# Output of a DFT surrogate for real and hypothetical materials (not calculations)

At the ML-DD-r²SCANH with spin-orbit coupling level, Mg2Sn3Se8 in R-3m shows a predicted band gap of 1.34 eV.
According to ML-HSE06, KTiI3 in P1 has a predicted band gap of 2.44 eV.
According to ML-DD-RSH-CAM with spin-orbit coupling, SrCuF5 in C2/c has a predicted band gap of 6.58 eV.
At the ML-HSE06 level, CuIrScO4 in Imma shows a predicted band gap of 0.32 eV.
At the ML-HSE06 level, BaY2PtSe5 in P-4b2 shows a predicted band gap of 1.30 eV.
At the ML-GW (G₀W₀@r²SCAN) level, Ba3Sc2Se6 in I4/mmm shows a predicted band gap of 2.11 eV.
At the ML-DD-r²SCANH with spin-orbit coupling level, LiGeBiS4 in I-4 shows a predicted band gap of 2.69 eV.
According to ML-HSE06, Mn3O(SeO3)3 in C2/m has a predicted band gap of 1.15 eV.
According to ML-HSEsol, CsBAsO4Cl in P213 has a predicted band gap of 6.20 eV.
At the ML-HSE06 level, Ba3Np2O7 in P3m1 shows a predicted band gap of 2.60 eV.
At the ML-HSE06 level, WBi2O6 in Pmn21 shows a predicted band gap of 3.34 eV.
At the ML-HSE06 level, Ru4ZrO10 in R3m shows a predicted band gap of 1.06 eV.
According to ML-HSE06, Ca6Sb3N in P21/c has a predicted band gap of 1.44 eV.
According to ML-HSEsol, LiInGaAgSe4 in Pm has a predicted band gap of 1.34 eV.
At the ML-GW (G₀W₀@r²SCAN) level, UAl2Ga2WO12 in P-1 shows a predicted band gap of 3.91 eV.
At the ML-HSE06 level, Ba2Li35H7Ir28Pt in P4/mmm shows a predicted band gap of 0.00 eV.
At the ML-HSE06+D3 level, K2TeS in P31m shows a predicted band gap of 1.68 eV.
At the ML-HSE06 level, Sc2MoO6 in I-42m shows a predicted band gap of 4.22 eV.
According to ML-HSE06, RuInGa2 in P42nm has a predicted band gap of 0.74 eV.
According to ML-HSE06, CoZn2Al4 in Cmcm has a predicted band gap of 0.00 eV.
At the ML-HSE06 level, NdAl3(BO3)4 in C2/c (remark: 4f levels left out) shows a predicted band gap of 7.16 eV.
According to ML-GW (G₀W₀@r²SCAN), Na2InC4 in C2/m has a predicted band gap of 1.69 eV.
At the ML-DD-r²SCANH with spin-orbit coupling level, AgCuZn3S4 in R3m shows a predicted band gap of 2.04 eV.
According to ML-HSE06, Sc3Sb5Te12 in R3m has a predicted band gap of 0.88 eV.
At the ML-HSE06 level, Lu6U3Ag6O14F14 in C2/m shows a predicted band gap of 2.64 eV.
At the ML-HSE06 level, Sr3Nb32VO56 in P1 shows a predicted band gap of 0.80 eV.
At the ML-HSE06 level, KRaAsS4 in P21/m shows a predicted band gap of 2.99 eV.
At the ML-HSE06 level, Mg3Th2ZrN6 in R-3m shows a predicted band gap of 2.33 eV.
At the ML-HSE06 level, dysprosium(III) hydroxide in P63/m (remark: 4f levels left out) shows a predicted band gap of 5.41 eV.
At the ML-HSE06 level, Ba3SrY8Cu4O20 in P-1 shows a predicted band gap of 3.58 eV.
At the ML-HSE06 level, Cs3Rb2Zn5In10P15 in P42/mmc shows a predicted band gap of 1.05 eV.
At the ML-HSE06 level, Cs3Rb3Mg4F14 in Cmcm shows a predicted band gap of 8.52 eV.